# Values estimated by a neural network for possibly hypothetical materials

Formula; Symmetry; System; Method; Result
TaVGe2; C2/m; -; ML-r²SCAN; shear modulus G 100 GPa
Na₆Sr₃Se₂O₄; Fdd2; -; ML-r²SCAN; hole eff. mass 2.85 m₀
YCuZnAs₂; P3m1; temperature: 300; ML-r²SCAN; κ_L (avg., isotopically pure, 300 K, r2SCAN-BTE) 3.04 W/m-K
MgZnS₂; P-4m2; -; ML-r²SCAN; effective mass of electrons 0.241 m₀